Surrogate-model predictions for known or invented materials (not first-principles results)

formula	space group	theory	intraband plasma frequency [eV]
Mg5 N4 Ta1	No. 15	ML-DFT-r2SCAN	2.47
Ge1 S2 Sb1 Y4	No. 10	ML-DFT-r2SCAN	3.61
La2In3Sb3Pd8	C2221	ML-DFT-r2SCAN	2.95
Ba2NiZn6	P-3m1	ML-DFT-r2SCAN	3.94
Ca12 N1 P6	No. 148	ML-r2SCAN+rVV10	1.13
ordered Al1.5In1.5Cr17Si12	No. 38	ML-DFT-r2SCAN	1.21
Bi1 Ga2 Sn1 Ta4	No. 187	ML-DFT-r2SCAN	3.32
Ga1 Ni14 Sb1	No. 123	ML-DFT-r2SCAN	3.65
Al2 P9 Pt9 Sc9	No. 216	ML-DFT-r2SCAN	1.79
Au1 Ca1 Ge2 Ni1	No. 129	ML-DFT-r2SCAN	5.20
Ir4 Mg1 Ti3	No. 166	ML-DFT-r2SCAN	3.64
Ag1 Al4	No. 129	ML-DFT-r2SCAN	8.60